A fitted model's guesses for materials that may not exist (not first-principles results)

[ML-r2SCAN] NiSn3Cu2 (space group P4/mmm): interband ε2 (0.5 eV) = 69